All results below come from a machine-learned surrogate that estimates what the named method would give; none is a calculation or measurement. Some random noise has been added.

Within estimated r2SCAN, the segregation energy (negative when the best interface site is more stable than a site inside the semiconductor) for one C atom in place of a host Si atom where In meets Si(111) (remark: an idealized interface) comes to -0.1 eV.
The value we adopt for the estimated HSE06 pair stabilization energy (energy saved by combining two neutral defects into a neutral complex) of Re substituting for In next to one Au atom in an interstitial position in In0.5Ga0.5As, with In and Ga in alternate (001) planes (the real alloy is mostly random) is 0.5 eV.
The short answer is that the estimated HSE06 neutral-pair binding energy for the 1NN complex of one Pt atom in an interstitial position with a single Be atom replacing Si in Si (Fd-3m) is about 1.93 eV.
With the estimated r2SCAN+rVV10 functional, the work of separation (relaxed separated slabs minus the joined interface, per unit area, with the impurity on its preferred side) for an overlayer of Ta(110) on HfO2(110) (polar orthorhombic hafnia structure) with C at a coverage of 0.89 ML at the buried interface (remark: this method failed a lab check: a work of adhesion's change between two substrates) works out to 1.53 J/m2.
For a system consisting of La at a site normally held by Zn in the first coordination shell of an interstitial Pt atom in ZnO (P63mc), the estimated HSE06 binding energy (neutral pair relative to its separate neutral parts, positive if bound) is 0.59 eV.
The binding energy (separated minus paired, all defects neutral) for one Ag atom in place of a host Ge atom and an extra Pd atom between lattice sites on neighbouring sites in SiGe (F-43m), according to estimated HSE06, is about 1.3 eV.
Density functional theory with estimated r2SCAN+rVV10 puts the relaxed separation work for VB(111) (CrB structure) coated with Sc(0001), with S at 0.78 monolayer coverage at the boundary (remark: this method has passed no lab check, and failed one on pairs that react) at 1.2 J/m².
If estimated r2SCAN is used for Be at a site normally held by Si located at the Si(001)/amorphous CaO boundary (remark: an idealized interface; a learned potential made the glass), the resulting best-site segregation energy is -1.14 eV.
Estimated r2SCAN+rVV10 puts the relaxed separation energy per unit area for an overlayer of Pd(001) on NaTaO3(120) (orthorhombic perovskite structure) with a sheet density of 6.8e14 O atoms per cm² at the buried interface (remark: this method failed a lab check: a work of adhesion's change between two substrates) at 1.1 J/m².
